Estimates for ideal, clean interfaces

## CaH2(011) (Pnma) with a NaLuS2(10-14) (R-3m) overlayer
ML-estimated r2SCAN+rVV10 results
work of interfacial separation: 0.8 J m-2

## Bi2Al4O9(100) (Pbam) with a Mg(0001) (P6_3/mmc) overlayer
ML-estimated r2SCAN+rVV10 results
remark: this method failed a lab check: work of separation
work of interfacial separation: 0.48 J m-2

## Pnma Ni2Ge(100) on P6/mmm AlB2(0001)
ML-estimated r2SCAN+rVV10 results
work of interfacial separation: 3.16 J m-2

## Cmc21 Bi2GeO5(100) on C2221 Y3TaO7(010)
ML-estimated r2SCAN+rVV10 results
work of interfacial separation: 1.62 J m-2

## ZrO2(110) (Fm-3m) with a HgCdTe2(112) (P-4m2) [zincblende (110)] overlayer
ML-estimated r2SCAN+rVV10 results
work of interfacial separation: 0.54 J m-2

## P21/c Sr2B2O5(001) on F-43m ScNiBi(110)
ML-estimated r2SCAN+rVV10 results
work of interfacial separation: 0.97 J m-2

## AlInP2(112) (P-4m2) [zincblende (110)] with a LaGaO3(001) (Pnma) overlayer
ML-estimated r2SCAN+rVV10 results
work of interfacial separation: 1.8 J m-2

## TaN(10-11) (P-62m) with a TiIr3(100) (Pm-3m) overlayer
ML-estimated r2SCAN+rVV10 results
work of interfacial separation: 4.38 J m-2

## YbIn(100) (Pm-3m) with a Ti2C(100) (Fd-3m) overlayer
ML-estimated r2SCAN+rVV10 results
work of interfacial separation: 2.41 J m-2

## NaO(10-10) (P-62m) with a MgH2(110) (P4_2/mnm) overlayer
ML-estimated r2SCAN+rVV10 results
work of interfacial separation: 1.47 J m-2

## Fd-3m HfMo2(111) on P-31c Ti3O(10-10)
ML-estimated r2SCAN+rVV10 results
work of interfacial separation: 4.75 J m-2

## V2GaC(0001) (P6_3/mmc) with a Fe2B(101) (I4/mcm) overlayer
ML-estimated r2SCAN+rVV10 results
work of interfacial separation: 5.16 J m-2

## P-4m2 Ga2AsP(100) [zincblende (110)] on Fm-3m Rb2S(110)
ML-estimated r2SCAN+rVV10 results
work of interfacial separation: 0.75 J m-2

## Pmc21 AlGaN2(010) [wurtzite (10-10)] on P212121 ZnO2H2(001)
ML-estimated r2SCAN+rVV10 results
work of interfacial separation: 1.89 J m-2

## Si2CN4(100) (Aea2) with a ThRh3(110) (Pm-3m) overlayer
ML-estimated r2SCAN+rVV10 results
remark: this method failed a lab check: work of separation
work of interfacial separation: 2.12 J m-2

## Ni2Ge(101) (Pnma) with a Cr3C2(100) (Pnma) overlayer
ML-estimated r2SCAN+rVV10 results
work of interfacial separation: 4.07 J m-2

## ZnGeAs2(100) (I-42d) with a ScRh3(100) (Pm-3m) overlayer
ML-estimated r2SCAN+rVV10 results
remark: this method failed a lab check: work of separation
work of interfacial separation: 3.16 J m-2

## Ba2CaWO6(001) (I4/m) with a TbTe(100) (Fm-3m) overlayer
ML-estimated r2SCAN+rVV10 results
remark: this method failed a lab check: work of separation
work of interfacial separation: 1.24 J m-2

## Sc(0001) on Pd2Si(11−21) (Fe2P structure)
ML-estimated r2SCAN+rVV10 results
remark: this method has passed no lab check, and failed one on pairs that react
work of separation (WoS): 3.73 J m-2

## Au(111) (Fm-3m) with a Ti3O(0001) (P-31c) overlayer
ML-estimated r2SCAN+rVV10 results
work of interfacial separation: 4.67 J m-2

## W5Si3(100) (I4/mcm) with a TaC(100) (Fm-3m) overlayer
ML-estimated r2SCAN+rVV10 results
work of interfacial separation: 2.02 J m-2

## PdSb2(100) (Pa-3) with a MoB(001) (I4_1/amd) overlayer
ML-estimated r2SCAN+rVV10 results
work of interfacial separation: 1.73 J m-2

## SrPd5(10-10) (P6/mmm) with a RuO2(101) (P4_2/mnm) overlayer
ML-estimated r2SCAN+rVV10 results
work of interfacial separation: 2.17 J m-2

## ZnGa2O4(110) (Fd-3m) with a CuS2(110) (Pa-3) overlayer
ML-estimated r2SCAN+rVV10 results
remark: this method failed a lab check: work of separation
work of interfacial separation: 1.15 J m-2

## Zr(10-11) (P6_3/mmc) with a Cu3Ge(001) (Pmmn) overlayer
ML-estimated r2SCAN+rVV10 results
work of interfacial separation: 3.28 J m-2

## R-3m RbTmO2(0001) on Pnma SrY2O4(100)
ML-estimated r2SCAN+rVV10 results
work of interfacial separation: 1 J m-2

## Ni3Si(110) (Pm-3m) with an YAg(110) (Pm-3m) overlayer
ML-estimated r2SCAN+rVV10 results
work of interfacial separation: 4.15 J m-2

## Sc2O2S(0001) (P6_3/mmc) with an YMg(111) (Pm-3m) overlayer
ML-estimated r2SCAN+rVV10 results
remark: this method failed a lab check: work of separation
work of interfacial separation: 1.2 J m-2

## Ho2O2Se(0001) (P-3m1) with a LiTl(110) (Pm-3m) overlayer
ML-estimated r2SCAN+rVV10 results
remark: this method failed a lab check: work of separation
work of interfacial separation: 0.85 J m-2

## ThGe(100) (Fm-3m) with a V5Si3(100) (I4/mcm) overlayer
ML-estimated r2SCAN+rVV10 results
work of interfacial separation: 2.92 J m-2

## NbSe2(0001) (P6_3/mmc) with a CuAl2(101) (I4/mcm) overlayer
ML-estimated r2SCAN+rVV10 results
work of interfacial separation: 1.19 J m-2

## P63/mmc Ti2GaN(0001) on Pm-3m LaZn(110)
ML-estimated r2SCAN+rVV10 results
work of interfacial separation: 2.91 J m-2